formula, space group, functional, resistivity–mean free path product along the worst axis [×10⁻¹⁶ Ω m²]
tetragonal GaRhHf₆, "I4/mmm, tetragonal", ML-r2SCAN meta-GGA, 26.9
monoclinic In₃NiSc₃, "C2/m, monoclinic", ML-r2SCAN meta-GGA, 42.9
LaTa16Be13W2, P63/mmc, ML-r2SCAN meta-GGA, 28.5
orthorhombic BiIrSm, "Pnma, orthorhombic", ML-r2SCAN meta-GGA, 29.1
BaCa6Al2Rh, Pmmn, ML-r2SCAN meta-GGA, 56
Hf3Mn5In2B2Au2, P-3m1, ML-r2SCAN meta-GGA, 56
tetragonal Pt₉Ir₄Co₃La₆Sr₁₈, "I4̄2m, tetragonal", ML-r2SCAN meta-GGA, 85
Sr4RhCuZn2, P-6m2, ML-r²SCAN+rVV10, 26.1
tetragonal Mn₆BaGe₂, "P4/mmm, tetragonal", ML-r2SCAN meta-GGA, 61
hexagonal Hf₅Si₃, "P6₃/mcm, hexagonal", ML-r2SCAN meta-GGA, 32.6
orthorhombic PdIr₄Ga₇Tb₄, "Cmcm, orthorhombic", ML-r2SCAN meta-GGA, 38.7
Sc2Ga3Ni7N15, R-3m, ML-r2SCAN meta-GGA, 131
Ta3InRu, C2/m, ML-r2SCAN meta-GGA, 37.7
MnAu5Zn2, Pm, ML-r2SCAN meta-GGA, 17.4
monoclinic CoEuBa₂Ge₄, "P2₁/c, monoclinic", ML-r2SCAN meta-GGA, 115
triclinic Sn₈Ga₃Mg₁₄Ca₃, "P1̄, triclinic", ML-r2SCAN meta-GGA, 81
orthorhombic In₂IrEu, "Cmcm, orthorhombic", ML-r2SCAN meta-GGA, 21.9
Hf2ZrNi5B2, P4/mbm, ML-r2SCAN meta-GGA, 21.1
tetragonal Ag₃RuTa₈, "P4/mmm, tetragonal", ML-r2SCAN meta-GGA, 37.5
tetragonal In₅SnMg₈, "I4̄, tetragonal", ML-r2SCAN meta-GGA, 19.7
hexagonal Th₅GeSb₃, "P6₃/mcm, hexagonal", ML-r2SCAN meta-GGA, 31.3
tetragonal V₂HfGe₂, "I4/mmm, tetragonal", ML-r2SCAN meta-GGA, 23.6
orthorhombic Ni₁₀Sc₅Mg₃Ge₉, "Immm, orthorhombic", ML-r2SCAN meta-GGA, 34.8
BaY2S3, P-3m1, ML-r2SCAN meta-GGA, 37.2
PrTi3Al7, R-3c, ML-r2SCAN meta-GGA, 37.1
Nd2Sc4In3Si4Pd5, P-1, ML-r2SCAN meta-GGA, 51
rhombohedral Y₈C₃NSe₄, "R3̄m, rhombohedral", ML-r2SCAN meta-GGA, 45.3
hexagonal Pt₃AlSc₅, "P6₃/mcm, hexagonal", ML-r2SCAN meta-GGA, 30.0
orthorhombic PdSc₂B₃, "Fmmm, orthorhombic", ML-r2SCAN meta-GGA, 24.6
V3CoRu2, P4/mmm, ML-r2SCAN meta-GGA, 19.0
monoclinic Au₃Cu₆InTi₃, "C2/m, monoclinic", ML-r2SCAN meta-GGA, 34.1
Ti3PdN, I4/mcm, ML-r2SCAN meta-GGA, 23.9